Estimates, from a fitted model

# ML-estimated mean atomic volume [Å³]
monoclinic BrCeO₁₁Pr₅ (P2₁/c) is 15.82
Sr₀.₉₃Ca₁.₀₇SnO₄ is 13.80
monoclinic Cl₇Se₅Ta₃ (P2₁/m) is 24.5
AsH₉NO₃SV₄ is 10.08
LaLiO₉P₂RbSc is 13.30
Ir6Al is 14.05
Al₂Li₂Se₆Si is 23.4
Cd₂Nb₃O₁₀Rb is 14.11
Ba3Co2Br2O5 is 19.57
GdGaPdS4 is 21.3
C₂CaK₈Mo₂N₂O₄ is 21.1
Be₄GeNa₃P₅ is 17.02
H6WC2SCl3O is 14.52
Dy₂₁FRb₆Se₃₄ is 28.7
FFeMnO₄P is 11.65
Hf₂MgO₇Pb is 11.91
Ba₂FeGa₈LaO₁₇ is 13.37
KBaAlF6 is 14.72
CdFSSm is 19.86
H₂Ru₃C₈S₂O₈ is 16.47
NaH₂C₃N₃O₃ is 11.04
Cu4PS4 is 17.23
CdO₃S is 13.75
K₂S₃Si is 27.0
AgO₅TaTi is 12.40
Ga₇H₃O₁₂ is 9.16
CaLiTe₃Y is 29.2
BaFeTe₃Y is 31.2
AsFH₈N₂O₃ is 9.16
Ge₃Mn₃Sm is 16.81
Co₃K₂Mn₁₂O₁₈ is 11.64
Fe₀.₉₅Ca₀.₀₅Pd₃ is 14.32